Estimated by a model fitted to DFT

When interstitial Si in charge state +2 in Y2O3 (space group Ia-3) (bixbyite) is calculated with ML-estimated r2SCAN, the diffusion barrier is 1.64 eV.
When the Si vacancy beside Sc replacing a Si atom in beta-Si3N4 is calculated with ML-estimated HSE06 (remark: shallow levels aren't counted), the position of the -1/-2 level above the VBM is 1.88 eV.
When substitutional P on the N site next to the Hf-on-Ga substitution in wurtzite GaN is calculated with ML-estimated HSE06, the equilibrium binding energy at the valence band's top is -0.38 eV.
When the Co_i-F_i pair in bixbyite In2O3 is calculated with surrogate HSE06, the binding energy, neutral complex from neutral partners is 2.25 eV.
When a B atom occupying a Si site paired with O at a Si site in 3C-SiC (space group F-43m) is calculated with ML-estimated HSE06, the binding energy in the neutral charge state is 1.87 eV.
We ran ML-predicted HSE06 on an extra K atom between lattice sites and a single Si interstitial side by side in α-quartz SiO2 (remark: shallow levels aren't counted) and found that its +3/+1 thermodynamic level (from VBM) is 3.3 eV.
When Cl at an interstitial site immediately neighbouring the Co_i defect in alpha-SnO is calculated with ML-HSE06, the binding energy in the neutral charge state is 1.01 eV.
We ran surrogate HSE06 on the N_Te-V_Cd complex in cubic CdTe and found that its binding energy of the complex formed via N_Te(-1) + v_Cd(-1) → N_Te–v_Cd(-2) is -0.19 eV.
When substitutional N on the O sublattice next to a N atom at an interstitial site in β-Ga2O3 is calculated with estimated HSE06, the energy released by the reaction N_O(0) + N_i(0) → N_O–N_i(0) is 1.61 eV.
We ran ML-estimated HSE06 on Re occupying one B site paired with Nb substituting for B at nearest-neighbour distance in bulk hexagonal BN and found that its defect-pair binding energy for Nb_B(+1) + Re_B(+1) → Nb_B–Re_B(+2) is 0.61 eV.
We ran ML-HSE06 on the O-on-P substitution with interstitial F as its nearest neighbour in zinc-blende GaP (space group F-43m) and found that its binding energy of the 0 complex is 1.6 eV.
When interstitial P in the +1 charge state in tetragonal SrTiO3 is calculated with ML-estimated r2SCAN, the activation energy for migration is 1.25 eV.
When an extra, interstitial sodium atom beside fluorine on the sulfur site in bulk 2H-MoS2 is calculated with ML-estimated HSE06, the binding energy with the Fermi level at mid-gap is 0.1 eV.
When an interstitial F atom adjacent to W on the Hf sublattice in hafnon, HfSiO4 is calculated with ML-HSE06 (remark: shallow levels aren't counted), the transition level above valence band (-4/-5) is 7.03 eV.
When one La atom in place of a host Hf atom adjacent to one In atom in place of a host Hf atom in HfO2 (space group Pca21) is calculated with ML-HSE06, the neutral binding energy is 0.91 eV.
We ran ML-estimated HSE06 on Be on C's site next to interstitial Ni in diamond and found that its binding energy (positive if they attract) (Be_C(-2) + Ni_i(+1) → Be_C–Ni_i(-1)) is 3.77 eV.